Nb3Pt contact on InAs(110) | ML-r2SCAN with HSE06 band edges (remark: this method failed a lab check) | electron barrier: -0.42 eV
a-Si23.6Mg20.9O30.5N25 | ML-r2SCAN with HSE06's shift (remark: a learned potential made the glass; this method failed a lab check) | predicted Tauc gap: 4.76 eV
CoNi3Zr2 in P4_332 | ML-r2SCAN, quasi-harmonic to first order | mean linear thermal expansion at 300 K by r2SCAN: 9.8 10⁻⁶/K
4H-SiC channel with a La0.7Hf0.3O1.65 dielectric | ML-r2SCAN with hybrid band edges (remark: a learned potential made the glass; this method failed a lab check) | electron barrier: 0.38 eV